Ir3GaBi (P4mm) / ML-r2SCAN+rVV10 / energy by which FM order is favored over the best competing order: -1 meV per magnetic atom